Machine-learning estimates, not calculations

| Formula | Theory | Remark | Work of separation [J/m2] |
|---|---|---|---|
| P63/mmc Ti(10-11) on R-3m LiCoO2(10-14) | ML-predicted r2SCAN+rVV10 | this method failed a lab check: work of separation | 4.4 |
| P63/mmc InSe(0001) on P42/mmc PtS(100) | ML-predicted r2SCAN+rVV10 | - | 0.7 |
| Fm-3m Rh2P(100) on I4/mmm Ba2HfS4(001) | ML-predicted r2SCAN+rVV10 | this method failed a lab check: work of separation | 1.7 |
| rhombohedral NiS(10-11) on cubic Mo3Si(100) | ML-predicted r2SCAN+rVV10 | - | 3.4 |
| tetragonal YB4(100) on cubic GaP(110) | ML-predicted r2SCAN+rVV10 | this method failed a lab check: work of separation | 1.6 |
| P213 CoSi(100) on I-42m V3S(110) | ML-predicted r2SCAN+rVV10 | - | 3.6 |
| cubic Cu3VSe4(100) on cubic NdN(100) | ML-predicted r2SCAN+rVV10 | - | 1.2 |
| rhombohedral NaBiO3(0001) on tetragonal MnF2(101) | ML-predicted r2SCAN+rVV10 | - | 0.4 |
| I4/mcm Cr5B3(101) on P63/mmc Dy(0001) | ML-predicted r2SCAN+rVV10 | - | 4.3 |
| monoclinic LaVO4(010) on tetragonal MgGeAs2(110) | ML-predicted r2SCAN+rVV10 | - | 0.9 |
| TaN(11-20) [P-6m2] on tetragonal CuBSe2(101) | ML-predicted r2SCAN+rVV10 | this method failed a lab check: work of separation | 2.1 |
| I4/mcm Ta2B(001) on Pbcn FeAl3Si2(001) | ML-predicted r2SCAN+rVV10 | - | 4.4 |
| tetragonal Ta5Ge3(110) on tetragonal KrF2(101) | ML-predicted r2SCAN+rVV10 | this method failed a lab check: work of separation | 7.1 |
| cubic NbO(110) on tetragonal Pr2O2Te(103) | ML-predicted r2SCAN+rVV10 | this method failed a lab check: work of separation | 1.4 |
| Pm-3m KMgF3(110) on P-43m Cu3TaS4(110) | ML-predicted r2SCAN+rVV10 | - | 0.7 |
| tetragonal Ni3P(110) on cubic LaP(100) | ML-predicted r2SCAN+rVV10 | this method failed a lab check: work of separation | 1.8 |
| orthorhombic RuB2(001) on hexagonal Ru(0001) | ML-predicted r2SCAN+rVV10 | - | 3.9 |
| cubic LaMg3(100) on orthorhombic HfTe5(010) | ML-predicted r2SCAN+rVV10 | - | 1.8 |
| tetragonal ZnSiAs2(100) on orthorhombic CaZrO3(010) | ML-predicted r2SCAN+rVV10 | - | 0.7 |
| cubic NdMg2(110) on rhombohedral KLaTe2(01-12) | ML-predicted r2SCAN+rVV10 | this method failed a lab check: work of separation | 1 |
| Fm-3m Co2MnAl(100) on P6/mmm HfB2(11-20) | ML-predicted r2SCAN+rVV10 | - | 4.6 |
| P-6m2 GaSe(0001) on Pnma ThSe2(100) | ML-predicted r2SCAN+rVV10 | - | 0.2 |
| cubic TmMg(110) on monoclinic GdTaO4(001) | ML-predicted r2SCAN+rVV10 | this method failed a lab check: work of separation | 1.8 |
| tetragonal Sr2Nb5O9(001) on cubic CaS(100) | ML-predicted r2SCAN+rVV10 | this method failed a lab check: work of separation | 1.6 |